Estimates for ideal, clean interfaces

ML-estimated r2SCAN+rVV10 gives CsCl-type TiRe(111) deposited on face-centered cubic Pd(110) a work of separation of 5.5 J/m². ML-estimated r2SCAN+rVV10 predicts that V(110) on top of HfO<sub>2</sub>(100) (polar orthorhombic hafnia type) (remark: this method failed a lab check: a work of adhesion's change between two substrates) has a work of separation of 2.78 J/m². ML-estimated r2SCAN+rVV10 gives Fm-3m Pt(111) on R-3m YOF(0001) (remark: this method failed a lab check: work of separation) a work of separation of 0.56 J/m². ML-estimated r2SCAN+rVV10 gives monoclinic YNbO<sub>4</sub>(010) deposited on orthorhombic BaB<sub>2</sub>Se<sub>6</sub>(001) a work of separation of 0.32 J/m². ML-estimated r2SCAN+rVV10 gives Pnma CaTiO3(010) on I-4 Cu2ZnSnS4(100) a work of separation of 0.41 J/m². ML-estimated r2SCAN+rVV10 gives Hf(0001) on top of B-terminated aluminium diboride-type MgB<sub>2</sub>(0001) (remark: this method has passed no lab check, and failed one on pairs that react) a work of separation of 7.71 J/m². ML-estimated r2SCAN+rVV10 predicts that γ-Ni(111) deposited on monoclinic Co<sub>2</sub>Al<sub>9</sub>(001) has a work of separation of 4.12 J/m². ML-estimated r2SCAN+rVV10 gives Pmmn TaNi3(010) on I4/mmm La2O2Te(103) (remark: this method failed a lab check: work of separation) a work of separation of 2.1 J/m². ML-estimated r2SCAN+rVV10 predicts that hexagonal WC(10-10) deposited on orthorhombic Ag<sub>2</sub>SeO<sub>4</sub>(011) (remark: this method failed a lab check: work of separation) has a work of separation of 1.15 J/m². ML-estimated r2SCAN+rVV10 predicts that rock-salt NbN(100) deposited on cubic C(111) (remark: this method failed a lab check: work of separation) has a work of separation of 4.96 J/m². ML-estimated r2SCAN+rVV10 predicts that L12 Ni<sub>3</sub>Si(110) deposited on D03 Fe<sub>3</sub>Si(111) has a work of separation of 5.33 J/m². ML-estimated r2SCAN+rVV10 gives P-Ti<sub>3</sub>AlC(111) deposited on TiSi<sub>2</sub>(010) [Cmcm] a work of separation of 4.3 J/m². ML-estimated r2SCAN+rVV10 predicts that P213 PtAl(110) on R-3m TlErS2(0001) (remark: this method failed a lab check: work of separation) has a work of separation of 0.8 J/m². ML-estimated r2SCAN+rVV10 predicts that orthorhombic SiSe<sub>2</sub>(010) deposited on rhombohedral CuAlO<sub>2</sub>(01-12) has a work of separation of 0.41 J/m². ML-estimated r2SCAN+rVV10 gives cubic YIr<sub>2</sub>(110) deposited on cubic Li<sub>2</sub>Se(110) (remark: this method failed a lab check: work of separation) a work of separation of 1.57 J/m². ML-estimated r2SCAN+rVV10 gives cubic Laves phase LuIr<sub>2</sub>(111) deposited on orthorhombic ZnSiN<sub>2</sub>(100) (remark: this method failed a lab check: work of separation) a work of separation of 2.8 J/m². ML-estimated r2SCAN+rVV10 gives tetragonal ZnCN<sub>2</sub>(110) deposited on tetragonal Sr<sub>2</sub>TiO<sub>4</sub>(110) a work of separation of 1.07 J/m². ML-estimated r2SCAN+rVV10 predicts that monoclinic Ta<sub>6</sub>S(001) deposited on tetragonal CuAu(101) has a work of separation of 4.13 J/m². ML-estimated r2SCAN+rVV10 gives trigonal Ta<sub>2</sub>C(10-10) deposited on tetragonal TaP(001) a work of separation of 5.74 J/m². ML-estimated r2SCAN+rVV10 gives L12 NbRh<sub>3</sub>(110) deposited on orthorhombic YCrO<sub>3</sub>(001) (remark: this method failed a lab check: work of separation) a work of separation of 2.79 J/m². ML-estimated r2SCAN+rVV10 predicts that Ta(110) on GeO2(100) (rutile structure) (remark: this method failed a lab check: a work of adhesion's change between two substrates) has a work of separation of 4.26 J/m². ML-estimated r2SCAN+rVV10 gives monoclinic TiO(001) deposited on orthorhombic PtSi(101) a work of separation of 2.46 J/m². ML-estimated r2SCAN+rVV10 predicts that P63/mmc Ti(0001) on P63mc ZnS(0001)A [4H polytype] (remark: this method failed a lab check: work of separation) has a work of separation of 2.53 J/m². ML-estimated r2SCAN+rVV10 gives cubic GaN(100) deposited on cubic BP(100) a work of separation of 5.68 J/m². ML-estimated r2SCAN+rVV10 predicts that MAX-phase Zr<sub>2</sub>InN(10-10) deposited on trigonal SiTe<sub>2</sub>(0001) has a work of separation of 1.53 J/m². ML-estimated r2SCAN+rVV10 predicts that Sr(001) on top of rutile-type IrO<sub>2</sub>(110) (remark: this method has passed no lab check, and failed one on pairs that react) has a work of separation of 3.31 J/m². ML-estimated r2SCAN+rVV10 gives cubic ZrN(100) deposited on monoclinic Ga<sub>2</sub>Se<sub>3</sub>(010) (remark: this method failed a lab check: work of separation) a work of separation of 1.36 J/m². ML-estimated r2SCAN+rVV10 predicts that body-centered cubic K(110) deposited on β-DyH<sub>2</sub>(111) has a work of separation of 0.49 J/m². ML-estimated r2SCAN+rVV10 predicts that Pd(111) on top of cuprite-type Cu<sub>2</sub>O(111) (remark: this method failed a lab check: a work of adhesion's change between two substrates) has a work of separation of 2.2 J/m². ML-estimated r2SCAN+rVV10 gives Pm-3m PbTiO3(100) on Pa-3 RuS2(100) a work of separation of 1.09 J/m². ML-estimated r2SCAN+rVV10 gives tetragonal ZrAl<sub>3</sub>(001) deposited on cubic CsCl(100) (remark: this method failed a lab check: work of separation) a work of separation of 0.53 J/m². ML-estimated r2SCAN+rVV10 predicts that Pb(001) on top of matlockite-type LaOBr(001) (remark: this method failed a lab check: a work of adhesion's change between two substrates) has a work of separation of 0.28 J/m².